Estimates for ideal, clean interfaces

estimated r2SCAN+rVV10 run on K(110)/RuSi(110) interface (remark: this method has passed no lab check, and failed one on pairs that react) finished: ideal work of separation (W_sep) = 1.14 J/m^2
estimated r2SCAN+rVV10 run on CsCl-type PrHg(111)/tetragonal TiAl3(101) stack finished: separation work = 2.48 J/m^2
estimated r2SCAN+rVV10 run on P63/mmc AlTi4N3(0001) on Pbcn V2C(110) finished: separation work = 4.52 J/m^2
estimated r2SCAN+rVV10 run on CsCl-type LiTl(100)/rock-salt InTe(100) stack finished: separation work = 1.04 J/m^2
estimated r2SCAN+rVV10 run on 1T-PtTe2(0001)/orthorhombic YCuS2(001) stack (remark: this method failed a lab check: work of separation) finished: separation work = 0.43 J/m^2
estimated r2SCAN+rVV10 run on hexagonal AlB2(0001)/MAX-phase Ti2AlN(0001) stack finished: separation work = 6.99 J/m^2
estimated r2SCAN+rVV10 run on Pm-3m TmIn3(110) on P-62m Pt2Ge(10-11) finished: separation work = 3.17 J/m^2
estimated r2SCAN+rVV10 run on Fd-3m Si(100) on R-3c Ga2O3(01-12) finished: separation work = 2.1 J/m^2
estimated r2SCAN+rVV10 run on hexagonal AlB2(10-12)/monoclinic Ga2O3(100) stack (remark: this method failed a lab check: work of separation) finished: separation work = 1.14 J/m^2
estimated r2SCAN+rVV10 run on trigonal BeF2(10-11)/trigonal CaI2(0001) stack finished: separation work = 0.17 J/m^2
estimated r2SCAN+rVV10 run on orthorhombic Pd2B(110)/hexagonal Ti2GaC(10-10) stack finished: separation work = 2.52 J/m^2
estimated r2SCAN+rVV10 run on trigonal Ag2F(10-10)/fcc Au(110) stack finished: separation work = 1.63 J/m^2
estimated r2SCAN+rVV10 run on L12 VIr3(111)/MAX-phase Ti2GaN(0001) stack finished: separation work = 5.99 J/m^2
estimated r2SCAN+rVV10 run on tetragonal AlInP2(100) [zincblende (110)]/β-BaCu4S3(011) stack finished: separation work = 1.21 J/m^2
estimated r2SCAN+rVV10 run on Ir(001)/ε-TaN-structured TaN(11−20) interface (remark: this method has passed no lab check, and failed one on pairs that react) finished: ideal work of separation (W_sep) = 2.95 J/m^2
estimated r2SCAN+rVV10 run on cubic PtAl(100)/trigonal Ta2C(0001) stack finished: separation work = 4.16 J/m^2
estimated r2SCAN+rVV10 run on α-Ga(100)/hexagonal Ru(10-10) stack finished: separation work = 3.75 J/m^2
estimated r2SCAN+rVV10 run on cubic HfC(100)/tetragonal CaMoO4(101) stack (remark: this method failed a lab check: work of separation) finished: separation work = 0.91 J/m^2
estimated r2SCAN+rVV10 run on tetragonal TiAl(001)/orthorhombic SrZrO3(010) stack (remark: this method failed a lab check: work of separation) finished: separation work = 2.66 J/m^2
estimated r2SCAN+rVV10 run on α-Pt2Si(112)/rock-salt ErAs(100) stack finished: separation work = 1.97 J/m^2
estimated r2SCAN+rVV10 run on orthorhombic Cu3Ge(001)/tetragonal Fe2B(001) stack finished: separation work = 3.3 J/m^2
estimated r2SCAN+rVV10 run on hexagonal Mg(10-10)/trigonal Li2CeN2(0001) stack (remark: this method failed a lab check: work of separation) finished: separation work = 0.5 J/m^2
estimated r2SCAN+rVV10 run on SiC(110) (F-43m)/trigonal Ag2BaS2(0001) stack finished: separation work = 1.23 J/m^2
estimated r2SCAN+rVV10 run on hexagonal TiB2(10-11)/tetragonal GeO2(110) stack (remark: this method failed a lab check: work of separation) finished: separation work = 1.7 J/m^2
estimated r2SCAN+rVV10 run on cubic InP(100)/cubic TiNiSn(100) stack finished: separation work = 3.01 J/m^2
estimated r2SCAN+rVV10 run on I41/amd Sn(101) on Fd-3m C(111) (remark: this method failed a lab check: work of separation) finished: separation work = 3.31 J/m^2
estimated r2SCAN+rVV10 run on hexagonal TaS2(0001)/cubic NaBr(100) stack (remark: this method failed a lab check: work of separation) finished: separation work = 0.26 J/m^2
estimated r2SCAN+rVV10 run on trigonal Ni2In3(01-11)/bcc K(111) stack finished: separation work = 0.96 J/m^2
estimated r2SCAN+rVV10 run on Fm-3m BaSe(100) on P-3m1 MgAl2C2(10-11) finished: separation work = 0.57 J/m^2
estimated r2SCAN+rVV10 run on hexagonal Pd2Ge(10-10)/orthorhombic V3B4(001) stack finished: separation work = 3.89 J/m^2
estimated r2SCAN+rVV10 run on cubic V3Si(110)/cubic PbTe(110) stack (remark: this method failed a lab check: work of separation) finished: separation work = 1.93 J/m^2
estimated r2SCAN+rVV10 run on Al(001)/CeO2(110) interface (remark: this method failed a lab check: a work of adhesion's change between two substrates) finished: ideal work of separation (W_sep) = 1.69 J/m^2